Surrogate-model predictions

We ran estimated r2SCAN+rVV10 on a film of TiW(110) [bcc (110)] on ErNiSb(110) (remark: this method failed a lab check: work of separation) and found that its work of separation is 3.46 J/m². When a film of AlP(110) on ZnRh2O4(111) is calculated with estimated r2SCAN+rVV10, the work of separation is 1.89 J/m². When Pm-3m KMgH3(110) on R3c BiAlO3(11-20) is calculated with estimated r2SCAN+rVV10, the work of separation is 2.16 J/m². When a film of SrNb4O6(001) on LiGa(100) is calculated with estimated r2SCAN+rVV10, the work of separation is 1.63 J/m².